{"formula": "ordered Ba0.5Ca0.5B3Pd2N3", "sg": "No. 44", "xc": "ML-r2SCAN meta-GGA", "bulk modulus [GPa]": 132}
{"formula": "W31Cu", "sg": "Pmc21", "xc": "ML-r2SCAN meta-GGA", "bulk modulus [GPa]": 318}
{"formula": "Cd1 F5 In1 O1 Zn1", "sg": "No. 65", "xc": "ML-r²SCAN+rVV10", "bulk modulus [GPa]": 110}
{"formula": "Bi1 C2 P1 Sc4", "sg": "No. 187", "xc": "ML-r2SCAN meta-GGA", "bulk modulus [GPa]": 105}
{"formula": "Ag2 As1 Se4 Y1", "sg": "No. 10", "xc": "ML-r2SCAN meta-GGA", "bulk modulus [GPa]": 64}
{"formula": "Al1 In2 Li3 Mn1 Ni1 O8", "sg": "No. 12", "xc": "ML-r²SCAN+U", "bulk modulus [GPa]": 142}
{"formula": "Ge29 N40 Pt1", "sg": "No. 1", "xc": "ML-r2SCAN meta-GGA", "bulk modulus [GPa]": 182}
{"formula": "Fe3Mg2B4", "sg": "P-62m", "xc": "ML-r2SCAN meta-GGA", "bulk modulus [GPa]": 155}
{"formula": "RaNi2O3(OH)2·9H2O", "sg": "No. 2", "xc": "ML-r²SCAN+U+rVV10", "bulk modulus [GPa]": 35.1}
{"formula": "Li3GaH", "sg": "Pm-3m", "xc": "ML-DFT (PBEsol)", "bulk modulus [GPa]": 34.6}
{"formula": "O5 Sc2 Sr2", "sg": "No. 164", "xc": "ML-r²SCAN+rVV10", "bulk modulus [GPa]": 109}
{"formula": "Ca2CuO3", "sg": "Immm", "xc": "ML-r²SCAN+U", "bulk modulus [GPa]": 125}
{"formula": "Ge1 S4 Tl4", "sg": "No. 9", "xc": "ML-r²SCAN+rVV10", "bulk modulus [GPa]": 22.3}
{"formula": "Cu1 Fr4 Ga1 Te4", "sg": "No. 23", "xc": "ML-r²SCAN+rVV10", "bulk modulus [GPa]": 15.0}
{"formula": "Ac1 Li1 Mg1 N2", "sg": "No. 10", "xc": "ML-r2SCAN meta-GGA", "bulk modulus [GPa]": 97}
{"formula": "Al2 In4 N1 Nb10", "sg": "No. 69", "xc": "ML-r2SCAN meta-GGA", "bulk modulus [GPa]": 157}
{"formula": "AuTaS2", "sg": "P63/mmc", "xc": "ML-r²SCAN+D4", "bulk modulus [GPa]": 118}
{"formula": "K2 Nb5 O15 Y1", "sg": "No. 74", "xc": "ML-r2SCAN meta-GGA", "bulk modulus [GPa]": 158}
{"formula": "Ca16 Cr16 Mg7 Mo1", "sg": "No. 1", "xc": "ML-r²SCAN+rVV10", "bulk modulus [GPa]": 33.6}
{"formula": "Tl2(CO3)3", "sg": "C2/c", "xc": "ML-r²SCAN+U", "bulk modulus [GPa]": 53}
{"formula": "In1 Lu2 Ni2", "sg": "No. 12", "xc": "ML-r2SCAN meta-GGA", "bulk modulus [GPa]": 96}
{"formula": "Ag2 Fr5 Na5 O4 Te2", "sg": "No. 14", "xc": "ML-r2SCAN meta-GGA", "bulk modulus [GPa]": 23.2}
{"formula": "O4 Se1 Y1", "sg": "No. 15", "xc": "ML-r2SCAN meta-GGA", "bulk modulus [GPa]": 101}
{"formula": "Li2 O5 V3", "sg": "No. 76", "xc": "ML-r2SCAN meta-GGA", "bulk modulus [GPa]": 150}